Machine-learning estimates for known or invented materials (not first-principles results)

According to ML-r²SCAN+rVV10, SrAl2F8 (space group I-4, tetragonal) has a shear modulus of 19.1 GPa.
According to ML-r²SCAN+rVV10, AsCrF6 (space group Amm2, orthorhombic) has a shear modulus of 22.8 GPa.
At the ML-r²SCAN+rVV10 level, Ca2NiCu (space group R3m, rhombohedral) shows a shear modulus of 15.1 GPa.
At the ML-r2SCAN level, CaLa4Cu12PtC6 (space group I-4m2, tetragonal) shows a shear modulus of 40.8 GPa.